Formula & Space group & Case & Theory & Remark & Result \\
\hline
RhNi$_2$Si$_2$ & I4/mmm, #139 & neutral $\mathrm{V_{Ni}}$, Ni-rich growth conditions & ML-r²SCAN & - & change in net magnetisation 0.00 μB \\
R-3m Ca2AsI(0001) on Amm2 BaTiO3(010) & - & - & ML-r²SCAN+rVV10 with HSE06 band edges & - & E$_c$(film) - E$_c$(substrate) 0.54 eV \\
Ni$_2$PtS$_6$ & C2/m, #12 & - & ML-r²SCAN+rVV10 & - & predicted band gap in the presence of spin-orbit coupling 0.04 eV \\
SrAg$_5$(10$\bar{1}$0) (P6/mmm) covered by PaAs$_2$(001) (P4/nmm) & - & - & ML-r²SCAN+rVV10 & - & shortest nearest-neighbor distance across the interface 2.67 angstrom \\
LuPdAs & P$\bar{6}$2m, #189 & - & ML-r²SCAN & - & ratio of bulk to shear moduli (K/G) 2.27 \\
BaIn$_4$SbAs$_2$ & P4/mmm, #123 & - & ML-r²SCAN & - & D(E$_F$) with spin-orbit interaction 0.263 per eV per atom \\
AlMnPd$_6$ & Cmmm, #65 & - & ML-r²SCAN & probably metallic, and in good metals electrons carry most of the heat & minimum lattice thermal conductivity 0.86 W m-1 K-1 \\
Rb$_2$MnSe$_2$ & Ibam, #72 & calculated at 300 K & ML-r²SCAN+rVV10 & - & cutoff frequency for 50% of the phonon heat transport 30.0 cm⁻¹ \\